Task: estimate the ML-DFT (r2SCAN) result for Tm4(Te4O10)(SeO4)4 in P-1.
Answer: hole mass 6.1 m_e

Task: estimate the ML-r2SCAN with HSE06's shift result for a-TeO2-P2O5-Bi2O3-Al2O3 (10.8 mol% P2O5, 8.2 mol% Bi2O3 and 7.6 mol% Al2O3, balance TeO2) (remark: a learned potential made the glass; this method failed a lab check).
Answer: estimated Tauc gap 3.78 eV

Task: estimate the ML model of a learned potential result for amorphous Ge82Y12Ti6 oxynitride with 19% N.
Answer: density 3.97 g/cm³

Q: What does ML-r2SCAN+rVV10 with HSE06 band edges give for the Ca-ended orthorhombic perovskite-type CaTiO3(010)–Tl(0001) interface?
A: The electron barrier is 1.15 eV.

Q: What does ML-r2SCAN+rVV10 give for a-As24P8Se68 (remark: a learned potential made the glass)?
A: The Young's modulus is 14.4 GPa.

Q: What does ML-r2SCAN+rVV10 give for the Re(0001)–HfSe2 monolayer interface?
A: The unrelaxed work of separation is 1.24 J/m².

Q: What does ML-hybrid DFT (HSE06) give for rhombohedral UTa3Mn3CoS6 in R-3m?
A: The estimated band gap is 0.00 eV.

Task: estimate the ML-DFT (r2SCAN) result for one antimony and one barium atom with their lattice sites swapped in rhombohedral BaHfSb2 in R-3m (charge: 0).
Answer: energy to exchange two nearby atoms 4.72 eV

Q: What does an ML model of the study of a defect (r2SCAN, against HSE06's band edges) give for Zn_i in monoclinic Zr2ON2 in C2/m (remark: further charges may be stable)?
A: The defect's formation energy in mid-gap, under the growth that favours it is 1.42 eV.

Task: estimate the ML model of the study of a defect (r2SCAN+rVV10, against HSE06's band edges) result for Yb on Ca's site in SrCaMgP2 in Cmc21 (remark: further charges may be stable).
Answer: defect's formation energy in mid-gap, under the growth that favours it 0.20 eV

Task: estimate the ML-r2SCAN+U result for tetragonal VCr6Bi2O15 in I4_1/amd (evaluated at temperature T = 300 K).
Answer: isotopically pure lattice thermal conductivity 5.4 W/(m K)

Q: What does ML-DFT (r2SCAN) give for the a-SiO2/a-HfO2 interface with Zr–Sm oxide interlayer (cation ratio 75:25) (remark: a learned potential made the glass; this method failed a lab check; the HfO2 is largely crystalline)?
A: The threshold shift is -0.192 V.